Estimated by a model fitted to DFT

| crystal | method | remark | work of separation (WoS) [J/m^2] |
|---|---|---|---|
| SrMg2As2(0001) deposited on magnesium fluoride (100) | ML-r2SCAN+rVV10 | - | 0.53 |
| diplatinum silicide (112) deposited on strontium bismuth tantalate (100) | ML-r2SCAN+rVV10 | this method failed a lab check: work of separation | 1.37 |
| P63mc BeO(11-20) on P-3m1 BaMg2Bi2(0001) | ML-r2SCAN+rVV10 | - | 0.48 |
| zirconium monotelluride (10-11) deposited on lutetium tantalate (010) | ML-r2SCAN+rVV10 | this method failed a lab check: work of separation | 1.4 |